At the ML-r²SCAN+rVV10 level, AgCuGaAlS4 (I-4) shows an isotropic average of the lattice thermal conductivity tensor at 300 K without isotopic disorder (phonon Boltzmann equation, r2SCAN meta-GGA) of 2.6 W/m-K.
At the ML-r²SCAN+rVV10 level, Cu(111)/monolayer PtS2 shows an ideal work of separation (unrelaxed) of 1.3 J/m2.